Estimated by a model fitted to DFT

Task: estimate the ML-estimated HSE06 result for a single Li interstitial as a nearest neighbour of an extra N atom between lattice sites in monoclinic HfO2.
Answer: binding energy evaluated at mid-gap 0.64 eV

Q: What does surrogate HSE06 give for the C_In-Zr_In pair in bixbyite In2O3 in Ia-3?
A: The binding energy (positive if they attract) (between neutral defects) is 0.2 eV.

Task: estimate the estimated HSE06 result for the Cu interstitial and substitutional Be on the Ga site side by side in wurtzite GaN.
Answer: pair binding energy for a Fermi level at the valence band's top 1.67 eV

Task: estimate the ML-HSE06 result for W substituting for Ga adjacent to an interstitial Ni atom in zinc-blende GaSb in F-43m.
Answer: equilibrium binding energy at the conduction band's bottom 0.23 eV

Q: What does ML-HSE06 give for a Bi_Ge substitution next to a Cu atom at an interstitial site in Ge-I?
A: The charge-conserving binding energy for Bi_Ge(+1) + Cu_i(+1) + 2 e⁻ → Bi_Ge–Cu_i(0) is -0.04 eV.

Task: estimate the ML-predicted HSE06 result for a complex of C on the Ga site and interstitial Li in beta-Ga2O3 in C2/m.
Answer: energy released by the reaction C_Ga(+2) + Li_i(+1) → C_Ga–Li_i(+3) 0.03 eV

Q: What does ML-HSE06 give for O replacing a N atom next to Zr at an Al site in wurtzite AlN in P63mc?
A: The energy gain upon O_N(+1) + Zr_Al(0) → O_N–Zr_Al(+1) is 0.37 eV.

Task: estimate the ML-predicted HSE06 result for interstitial C next to interstitial Na in diamond cubic Si.
Answer: binding energy of the neutral pair 1.2 eV

Task: estimate the ML-estimated HSE06 result for Y on Si's site next to a vacancy of Si in quartz (SiO2) in P3221.
Answer: binding energy of the neutral pair 3.55 eV

Task: estimate the ML-estimated HSE06 result for the nearest-neighbour pair of a single Si atom replacing Sn and Si at a site normally held by Sn in rutile SnO2.
Answer: complex binding energy for total charge +1 0.7 eV

Q: What does ML-HSE06 give for a complex of W on the Zr site and a C_i interstitial in monoclinic ZrO2 in P21/c?
A: The binding energy (positive if they attract) (W_Zr(0) + C_i(-2) → W_Zr–C_i(-2)) is 0.91 eV.

Task: estimate the ML-predicted HSE06 result for interstitial Li next to interstitial N in 4H-SiC in P63mc.
Answer: pair binding energy (Li_i(+1) + N_i(0) → Li_i–N_i(+1)) 0.97 eV